Surrogate-model predictions:

ML-r2SCAN with HSE06 band edges run on Sr3WO6 (space group P21/c), interstitial H, in the growth that favours it most (remark: further charges may be stable) finished: energy of defect formation with the Fermi level at the gap centre = 0.09 eV
ML-r2SCAN+rVV10 run on rhombohedral RbHoS2(10-14) grown on rhombohedral BaGeF6(11-20) (remark: this method failed a lab check) finished: interface separation energy = 0.44 J m-2
ML-r2SCAN run on Cu10In7 (space group Pm-3m), neutral In vacancy, In-rich finished: formation energy E_f = 0.55 eV
ML-r2SCAN with hybrid band edges run on Hf0.8Ca0.2O1.8/1L-MoS2 (remark: a learned potential made the glass; this method failed a lab check) finished: CBO (Hf0.8Ca0.2O1.8 relative to MoS2) = 2.88 eV
ML-r2SCAN+U run on Os3Fe5Mn2F30 (space group Fm-3m, #225) finished: K0 = 79 GPa
ML-r2SCAN run on Bi2Ra2O2S3 (space group C2/m, #12), at 300 K finished: isotope-pure lattice thermal conductivity (LTC) = 1.46 W/(m·K)
ML-r2SCAN run on SnGa4Sb2S (space group I-42m, #121) finished: clamped-ion permittivity ε∞ computed with the r2SCAN functional = 15.3
ML-r2SCAN run on TaFe3 (space group P4/mmm), (212) surface finished: γ_surf = 2.75 J m-2
ML-HSE06 with spin–orbit coupling run on junction between In0.5625Ga0.4375As and In0.25Al0.75As (substrate: InP(110)) (remark: this method failed a lab check) finished: ΔEv (In0.5625Ga0.4375As relative to In0.25Al0.75As) = 0.33 eV
ML-r2SCAN+U run on W8HgCu7O32 (space group C2, #5) finished: CBM effective mass = 10.6 mₑ
ML-r2SCAN run on amorphous Si56Al27Sr17 oxynitride with 59% N (remark: a learned potential made the glass) finished: static relative permittivity εr = 9.4
ML-r2SCAN run on Ga3Re (space group P-6m2, #187) finished: modulus of elasticity in shear = 69 GPa